Machine-learning estimates, not calculations

{"formula": "m-hafnium oxide", "case": "nearest-neighbor Cd_Hf–La_Hf pair", "xc": "ML-predicted HSE06 hybrid DFT", "remark": "shallow levels aren't counted", "acceptor ionization energy (0/-) [eV]": 0.87}
{"formula": "4H-silicon carbide", "case": "nearest-neighbor Bi_Si–O_C pair", "xc": "surrogate HSE06 hybrid DFT", "E_bind (positive if bound) for EF at the CBM [eV]": 1.96}